Rough figures, taken from calculations and perturbed at random.

Next is N on Te's site next to interstitial H in ZnTe (F-43m), where approximate HSE06 puts the pair binding energy for neutral pair from neutral constituents (energy cost of separating the pair) at about 4.18 eV.
With exchange and correlation described by approximate r2SCAN with HSE06 band edges, the hole Schottky barrier for an YAs contact on AlN(0001) (remark: this method failed its lab check) is about 2.2 eV.
The approximate r2SCAN+rVV10 functional places the unrelaxed interfacial cleavage energy for the monolayer SnSe₂/Ru(0001) interface (remark: the sheet didn't stay whole) at about 5.15 J m-2.
The activation energy for diffusion obtained with approximate r²SCAN for migration of the Ti(W)–V(W) pair in W is 5.86 eV.
Checked the approximate HSE06 trap level Et − Ev (+1/0) for N replacing O neighboring Si replacing Ge in α-quartz GeO₂ (P3₁21, No. 152) and got 1.4 eV.
In the case of Rh alloyed with Re (T = 500 K), the free energy of grain boundary segregation from approximate r²SCAN is about -0.24 eV.
The entry for Si0.40625Ge0.59375/Si0.96875Sn0.03125 on Si0.75Ge0.25(001) records the approximate HSE06+SOC conduction band offset of Si₀.₉₆₈₇₅Sn₀.₀₃₁₂₅ with respect to Si₀.₄₀₆₂₅Ge₀.₅₉₃₇₅ as -0.27 eV.
With exchange and correlation described by approximate r²SCAN, the trap level Et − Ev (-1/-2) for a vacancy of Si next to interstitial H in Si2N2O (Cmc21) (remark: the host may rearrange around v_Si–H_i(-1)) is 2.21 eV.
As for PtSe2 on arsenene (remark: this method failed a lab check: barrier for holes), the valence band offset of arsenene with respect to PtSe₂ with approximate r2SCAN+rVV10 with HSE06 band edges comes out at about 0.27 eV.
The table lists the approximate PBE0 trap level Et − Ev (0/-1) for La replacing Hf in monoclinic HfO₂ as 1.13 eV.
As for migration of the N(C)–V(C) pair in 4H-SiC (charge state -1), the highest transition state energy for dopant hopping with approximate r²SCAN comes out at 3.5 eV.
Turning to Sb substituting for As at the In₀.₅Al₀.₅As/In₀.₅Ga₀.₅As(001) heterointerface (1.44×10¹⁴ per cm²), the approximate HSE06 change in the band offsets of In₀.₅Al₀.₅As relative to In₀.₅Ga₀.₅As amounts to about 0.0 eV.
In approximate HSE06, the energy on the Si site in the first atomic layer of Si₀.₅Ge₀.₅ relative to the main interface site associated with N incorporated on Ge or Si sites at the boundary between the Si₀.₅Ge₀.₅ layer and the underlying Si(001) (1.69×10¹⁴ per cm²) (remark: another sort of site lies lower; the alloy is an ordered stand-in) is 0.01 eV.
At the approximate r²SCAN level, the migration barrier in all three dimensions for Ar migration by the interstitial mechanism in Y2O3 (Ia-3, bixbyite, charge 0) is 2.12 eV.
